# Values estimated by a neural network for real and hypothetical materials (not calculations)

Zn2Cu2CaPd (space group P-3m1, trigonal) by ML-DFT-r2SCAN -> dip position in the reflection spectrum 472 nm
MoNbTaC2 (space group P-3m1, trigonal) by ML-DFT-r2SCAN -> dip position in the reflection spectrum 476 nm
La6P2SeS3 (space group C2/m) by ML-r2SCAN+rVV10 -> dip position in the reflection spectrum 666 nm
Ru2GaSr2 (space group P63mc, hexagonal) by ML-DFT-r2SCAN -> dip position in the reflection spectrum 507 nm
Ru2WV3 (space group Cmmm, orthorhombic) by ML-DFT-r2SCAN -> dip position in the reflection spectrum 510 nm
Pd9TiHf2 (space group P4/mmm, tetragonal) by ML-DFT-r2SCAN -> dip position in the reflection spectrum 487 nm
HfO2Zn2 (space group R-3m, rhombohedral) by ML-DFT-r2SCAN -> dip position in the reflection spectrum 513 nm
Sc2Rh4InAl (space group P4/mmm) by ML-DFT-r2SCAN -> dip position in the reflection spectrum 453 nm
Au9Ag6Zr21Hf14S10 (space group Cmmm, orthorhombic) by ML-DFT-r2SCAN -> dip position in the reflection spectrum 480 nm
PtLa6P2 (space group P-62m, hexagonal) by ML-r2SCAN+rVV10 -> dip position in the reflection spectrum 449 nm
NiNb4As (space group P4/mcc, tetragonal) by ML-DFT-r2SCAN -> dip position in the reflection spectrum 461 nm
Rh3Ni6Cu12Al9Sc9Sr (space group P3, trigonal) by ML-DFT-r2SCAN -> dip position in the reflection spectrum 533 nm
Am3La4SrSe8 (space group R-3m, rhombohedral) by ML-r2SCAN+rVV10 -> dip position in the reflection spectrum 466 nm
U3Sc9Sr6Ba20 (space group Pmm2, orthorhombic) by ML-DFT-r2SCAN -> dip position in the reflection spectrum 506 nm
Os4Nb2ScLa (space group Fm-3m, cubic) by ML-DFT-r2SCAN -> dip position in the reflection spectrum 498 nm
PdCa2Ti3 (space group P4/mmm, tetragonal) by ML-DFT-r2SCAN -> dip position in the reflection spectrum 426 nm
ZnCrGaSi2IrAu2 (space group Pnma, orthorhombic) by ML-DFT-r2SCAN -> dip position in the reflection spectrum 508 nm
Pd3Sc4 (space group R-3m, rhombohedral) by ML-DFT-r2SCAN -> dip position in the reflection spectrum 435 nm
PtMgCa (space group Imma, orthorhombic) by ML-DFT-r2SCAN -> dip position in the reflection spectrum 427 nm
HfMoAuIn (space group P-3m1) by ML-DFT-r2SCAN -> dip position in the reflection spectrum 581 nm
Sn4V4SrBa (space group C2/m, monoclinic) by ML-DFT-r2SCAN -> dip position in the reflection spectrum 537 nm
anti-ThCr2Si2-type BiLa2O2 by ML-DFT-r2SCAN -> dip position in the reflection spectrum 594 nm
SiSr3Mg3 (space group Cmcm, orthorhombic) by ML-DFT-r2SCAN -> dip position in the reflection spectrum 463 nm
P4Ru5Si (space group P4/mmm) by ML-DFT-r2SCAN -> dip position in the reflection spectrum 702 nm